Machine-learning estimates, not calculations

Crystal  Functional  Remark  Work of separation [J/m²]
CuAl (001) covered by ScPt (111)  ML-predicted r2SCAN+rVV10  -  3.07
K2SO4 (100) covered by NaBiO3 (0001)  ML-predicted r2SCAN+rVV10  -  0.57
AlAs (110) covered by K2PdCl6 (110)  ML-predicted r2SCAN+rVV10  -  0.8
Ru5Si3 (010) covered by MoP (10-10)  ML-predicted r2SCAN+rVV10  -  3.39
KTbS2 (0001) covered by SrHCl (001)  ML-predicted r2SCAN+rVV10  -  0.14
ZnO (10-10) covered by LaCuO3 (01-12)  ML-predicted r2SCAN+rVV10  this method failed a lab check: work of separation  1.38
P63/mmc Mg(0001) on R-3c Ga2O3(01-12)  ML-predicted r2SCAN+rVV10  this method failed a lab check: work of separation  1.76
Au (110) covered by PdGe (111)  ML-predicted r2SCAN+rVV10  -  2.3
Hf5Al3N (10-10) covered by NiAl (110)  ML-predicted r2SCAN+rVV10  -  3.26
Fm-3m NdTe(100) on Fm-3m CdO(100)  ML-predicted r2SCAN+rVV10  this method failed a lab check: work of separation  1.52
R-3m Ti8C5(01-15) on P-3m1 Ti2O(0001)  ML-predicted r2SCAN+rVV10  -  4
tetragonal BaTiO3 (100) covered by MoN (10-10)  ML-predicted r2SCAN+rVV10  this method failed a lab check: work of separation  2.32
In2O3 (110) covered by ScNbO4 (010)  ML-predicted r2SCAN+rVV10  -  1.3
Pmmn Cu3Ge(100) on P42/mnm CrO2(101)  ML-predicted r2SCAN+rVV10  -  1.62
VNi3 (001) covered by Co2FeSi (111)  ML-predicted r2SCAN+rVV10  -  5.05
I4/mmm Sr3Ti2O7(001) on Pa-3 FeS2(100)  ML-predicted r2SCAN+rVV10  -  0.75